ML estimates for possibly hypothetical materials (not simulated directly):

ML-r2SCAN with HSE06 band edges run on ZnS2 (Pa-3), S vacancy, in the growth that favours it most (remark: further charges may be stable) finished: ΔEf(q = -1) with the Fermi energy at the VBM = 2.88 eV
ML-r2SCAN with HSE06 band edges run on SrSi2O2N2 (Pbcn), N vacancy, in the growth that favours it most (remark: further charges may be stable) finished: ΔEf(q = -1) with the Fermi energy at the VBM = 7.74 eV
ML-r2SCAN+rVV10 with HSE06 band edges run on monoclinic Ba3PtZrS6 (C2/c), Sn on the Ba site, in the growth that favours it most (remark: further charges may be stable) finished: ΔEf(q = -1) with the Fermi energy at the VBM = 2.58 eV
ML-r2SCAN+rVV10 with HSE06 band edges run on RbYS2 (R-3m), P on S's site, in the growth that favours it most (remark: further charges may be stable) finished: ΔEf(q = -1) with the Fermi energy at the VBM = 3.04 eV
ML-r2SCAN with HSE06 band edges run on orthorhombic ordered Sc0.5Ga0.5N (Pmc21), N-on-Ga antisite, in the growth that favours it most (remark: further charges may be stable) finished: ΔEf(q = -1) with the Fermi energy at the VBM = 8.97 eV
ML-r2SCAN+rVV10 with HSE06 band edges run on orthorhombic BiCuS2 (Pnma), H in an interstitial position, in the growth that favours it most (remark: further charges may be stable) finished: ΔEf(q = -1) with the Fermi energy at the VBM = 2.73 eV
ML-r2SCAN+rVV10 with HSE06 band edges run on monoclinic Mg2HgO3 (C2/m), Mg interstitial, in the growth that favours it most (remark: further charges may be stable) finished: ΔEf(q = -1) with the Fermi energy at the VBM = 8.00 eV
ML-r2SCAN+rVV10 with HSE06 band edges run on rhombohedral CdInAsTe (R3m), Ga on the In site, in the growth that favours it most (remark: further charges may be stable) finished: ΔEf(q = -1) with the Fermi energy at the VBM = 1.79 eV
ML-r2SCAN+rVV10 with HSE06 band edges run on BaTe2 (I4/mcm), F on Te's site, in the growth that favours it most (remark: further charges may be stable) finished: ΔEf(q = -1) with the Fermi energy at the VBM = 1.73 eV
ML-r2SCAN with HSE06 band edges run on monoclinic YWN3 (C2/c), H in an interstitial position, in the growth that favours it most (remark: further charges may be stable) finished: ΔEf(q = -1) with the Fermi energy at the VBM = 4.14 eV
ML-r2SCAN+rVV10 with HSE06 band edges run on InP (F-43m), Sn on In's site, in the growth that favours it most (remark: further charges may be stable) finished: ΔEf(q = -1) with the Fermi energy at the VBM = 2.92 eV
ML-r2SCAN with HSE06 band edges run on ScGa3N4 (Cm), Mg on Ga's site, in the growth that favours it most (remark: further charges may be stable) finished: ΔEf(q = -1) with the Fermi energy at the VBM = 2.34 eV
ML-r2SCAN+rVV10 with HSE06 band edges run on rhombohedral HgGa4As4Se (R3m), vanadium on the Ga site, in the growth that favours it most (remark: further charges may be stable) finished: ΔEf(q = -1) with the Fermi energy at the VBM = 2.43 eV
ML-r2SCAN+rVV10 with HSE06 band edges run on orthorhombic ordered K0.5Na0.5S (Pna21), missing S atom, in the growth that favours it most (remark: further charges may be stable) finished: ΔEf(q = -1) with the Fermi energy at the VBM = 3.12 eV
ML-r2SCAN with HSE06 band edges run on cubic C (Fd-3m), substitutional Si atom, in the growth that favours it most (remark: further charges may be stable) finished: ΔEf(q = -1) with the Fermi energy at the VBM = 10.09 eV
ML-r2SCAN with HSE06 band edges run on tetragonal Sr2CuGaO3S (P4/nmm), H in an interstitial position, in the growth that favours it most (remark: further charges may be stable) finished: ΔEf(q = -1) with the Fermi energy at the VBM = 3.70 eV
ML-r2SCAN+rVV10 with HSE06 band edges run on orthorhombic Sr3AlSb3 (Cmce), Mg on the Al site, in the growth that favours it most (remark: further charges may be stable) finished: ΔEf(q = -1) with the Fermi energy at the VBM = 0.74 eV
ML-r2SCAN with HSE06 band edges run on hexagonal AlN (P63mc), Co on the Al site, in the growth that favours it most (remark: further charges may be stable) finished: ΔEf(q = -1) with the Fermi energy at the VBM = 4.95 eV
ML-r2SCAN+rVV10 with HSE06 band edges run on triclinic TeSe (P1), H in an interstitial position, in the growth that favours it most (remark: further charges may be stable) finished: ΔEf(q = -1) with the Fermi energy at the VBM = 2.36 eV
ML-r2SCAN with HSE06 band edges run on monoclinic ZnZrTa2O8 (P2), I on the O site, in the growth that favours it most (remark: further charges may be stable) finished: ΔEf(q = -1) with the Fermi energy at the VBM = 8.38 eV
ML-r2SCAN+rVV10 with HSE06 band edges run on rhombohedral HgAsS3 (R-3), missing Hg atom, in the growth that favours it most (remark: further charges may be stable) finished: ΔEf(q = -1) with the Fermi energy at the VBM = 1.94 eV
ML-r2SCAN with HSE06 band edges run on monoclinic ordered CuAlTe1.5S0.5 (C2), Co on the Cu site, in the growth that favours it most (remark: further charges may be stable) finished: ΔEf(q = -1) with the Fermi energy at the VBM = 2.58 eV
ML-r2SCAN with HSE06 band edges run on trigonal BaPbTeO6 (P312), O interstitial, in the growth that favours it most (remark: further charges may be stable) finished: ΔEf(q = -1) with the Fermi energy at the VBM = 5.60 eV
ML-r2SCAN+rVV10 with HSE06 band edges run on orthorhombic Sb2S3 (Pnma), F on the S site, in the growth that favours it most (remark: further charges may be stable) finished: ΔEf(q = -1) with the Fermi energy at the VBM = 2.19 eV